# Approximate values from a learned model

Calculations on a (0 1 0) slab of ordered AuBr0.25Cl0.75 [Cmm2] with ML-r2SCAN yield an ionization energy of 6.20 eV.
With ML-r2SCAN, we obtain for a (1 1 0) slab of AlCr2GaPd2O10 [P-1] an ionization energy of 6.11 eV.
With ML-r2SCAN, we obtain for the (101) surface of NdLaO3 [Pnma] (remark: 4f levels left out) an ionization energy of 4.63 eV.
With ML-r2SCAN+rVV10, we obtain for a (0 0 1) slab of Rh2SeSCl2 [Cm] an ionization energy of 6.41 eV.
Calculations on a (0 1 0) slab of Be(OH)2 [P2_12_12_1] with ML-r2SCAN+rVV10 yield an ionization energy of 6.86 eV.
With ML-r2SCAN+rVV10, we obtain for a (1 0 0) slab of W2SI2 [Cmcm] an ionization energy of 4.70 eV.
With ML-r2SCAN+rVV10, we obtain for the (110) surface of AgAlTe2 [Pmc21] an ionization energy of 5.42 eV.
With ML-r2SCAN+rVV10, we obtain for a (0 0 1) slab of BeCdS2 [P-4m2] an ionization energy of 5.48 eV.
Calculations on a (1 0 -1) slab of Na3Al8Cu7GeO29 [P-1] with ML-r2SCAN yield an ionization energy of 5.88 eV.
With ML-r2SCAN, we obtain for the (110) surface of NaSmP8Pd2O24 [Cmmm] (remark: 4f levels left out) an ionization energy of 6.27 eV.
With ML-r2SCAN, we obtain for a (0 0 1) slab of CaCl2 [Pbca] an ionization energy of 7.84 eV.
With ML-r2SCAN, we obtain for a (1 0 -2) slab of MgZnB2O5 [P-1] an ionization energy of 6.58 eV.